{"compound": "Os(0001) on SrMoO3(110) (cubic perovskite structure)", "method": "ML-r2SCAN+rVV10", "remark": "this method failed a lab check", "W_sep [J/m^2]": 2.37}
{"compound": "C14 Laves phase ScRe2", "method": "ML-r2SCAN", "unscreened plasma frequency [eV]": 4.00}
{"compound": "amorphous SiO2/HfO2 with an oxide layer of 50% V and 50% Zr", "method": "ML-r2SCAN", "remark": "a learned potential made the glass; this method failed a lab check; the HfO2 is largely crystalline", "shift in threshold voltage [V]": -0.164}
{"compound": "NiIn2O4 (nickel indium oxide)", "space_group": "R-3m", "method": "ML-r2SCAN+rVV10", "formation enthalpy [eV per atom]": -1.57}
{"compound": "Ti3Se (titanium selenide)", "space_group": "Pnma", "method": "ML-r2SCAN", "modulus of rigidity (G) [GPa]": 68}
{"compound": "SrBi2Se4 (strontium bismuth selenide)", "space_group": "Imma", "method": "ML-r2SCAN+rVV10", "bulk modulus K [GPa]": 44.7}
{"compound": "Li2MgTi3O8", "space_group": "P4332", "system": "(311) surface", "method": "ML-r2SCAN", "surface energy γ [J/m^2]": 1.16}
{"compound": "AlF3", "space_group": "Cmcm", "method": "ML-r2SCAN", "average linear thermal expansivity at room temperature [ppm/K]": 11.7}
{"compound": "Cs2Ba2Te3 (cesium barium telluride)", "space_group": "R-3m", "method": "ML-r2SCAN+rVV10", "effective mass of a hole (m*h) [m₀]": 1.40}
{"compound": "SnNb2Fe2S8", "space_group": "P21/c", "method": "ML-r2SCAN+rVV10", "estimated band gap [eV]": 0.07}
{"compound": "Li2TlV2MoP3O14", "space_group": "P21/c", "method": "ML-HSE06", "estimated band gap [eV]": 2.44}
{"compound": "film of Ti(0001) on CaZrO3(001)", "method": "ML-r2SCAN+rVV10", "remark": "this method failed a lab check", "W_sep [J/m^2]": 2.56}
{"compound": "Tl2CeO3 (thallium cerium oxide)", "space_group": "C2/m", "system": "(10-1) slab, from the bulk band edges", "method": "ML-HSE06", "ionization potential (IP) [eV]": 5.17}
{"compound": "Ra2Ba2O(O2)3", "space_group": "C2/m", "method": "ML-r2SCAN+rVV10", "estimated band gap [eV]": 2.77}
{"compound": "VCr2Pt8", "space_group": "Immm", "method": "ML-r2SCAN", "resistivity ρ at 300 K [μΩ-cm]": 47}
{"compound": "NiIn2Se4 (nickel indium selenide)", "space_group": "P-42m", "system": "(001) slab, from the bulk band edges", "method": "ML-HSE06", "ionization potential (IP) [eV]": 6.31}
{"compound": "NASICON-type BaZr4(PO4)6", "method": "ML-r2SCAN", "effective mass of a hole (m*h) [m₀]": 18.4}
{"compound": "K5PuO6 (potassium plutonium oxide)", "space_group": "C2/m", "method": "ML-r2SCAN+U+rVV10", "modulus of rigidity (G) [GPa]": 25.7}
{"compound": "amorphous Sb8Si4Te73Se15", "method": "an ML model of a learned potential", "ρ [g cm⁻³]": 5.50}
{"compound": "melt-quenched amorphous AsTeSe (atomic ratio As:Te:Se = 24:41:35)", "method": "ML-r2SCAN+rVV10", "remark": "a learned potential made the glass", "Young's modulus [GPa]": 16.7}
{"compound": "melt-quenched amorphous Si–Ta–Al–O–N (22 at.% Si, 7.6 at.% Ta, 6.5 at.% Al, 46 at.% O and 17.9 at.% N)", "method": "ML-r2SCAN", "remark": "a learned potential made the glass", "estimated gap with tail states [eV]": 2.63}
{"compound": "CuTiO2(SeO3)", "space_group": "P-1", "system": "interchange of one Ti atom and one Se atom, charge: 0", "method": "ML-r2SCAN", "defect formation energy E_form of a closely spaced antisite pair [eV]": 1.57}
{"compound": "amorphous Ba53Si47 oxynitride with 59% N", "method": "ML-r2SCAN+rVV10", "remark": "a learned potential made the glass", "ρ [g cm⁻³]": 4.59}
{"compound": "Mg5NiPt4", "space_group": "P4/mmm", "system": "(110) surface", "method": "ML-r2SCAN", "r²SCAN adsorption energy of H [eV]": -0.87}